formula; space group; case; theory; remark; donor level (+/0) above E_v [eV]
Ba2GaInO5; Imma; Cl atom occupying an O lattice site (Cl_O); ML-HSE06 hybrid DFT; further charges may be stable; 2.87
ordered CuGa0.5Al0.5Se2; I-42m; Pt atom occupying a Ga lattice site (Pt_Ga); ML-r2SCAN with HSE06 band edges; further charges may be stable; 0.28
Ag6Mo10O33; P-1; H at an interstitial site (H_i); ML-r2SCAN with HSE06 band edges; further charges may be stable; 2.15
YAl3(BO3)4; R32; Au on Al's site; ML-HSE06 hybrid DFT; further charges may be stable; 1.65
C12H12N2O2; P2_1/c; O vacancy defect (Vac_O); ML-DD-RSH-CAM; further charges may be stable; 1.64
As4Ge3; P6_3/m; Ge self-interstitial (Ge_i); ML-DD-RSH-CAM; further charges may be stable; 0.81
B2Ba2MgO6; R-3m; Be atom occupying a B lattice site (Be_B); ML-r2SCAN with HSE06 band edges; further charges may be stable; 0.63
B3 OZn; -; H at an interstitial site (H_i); ML-r2SCAN with HSE06 band edges; further charges may be stable; 2.38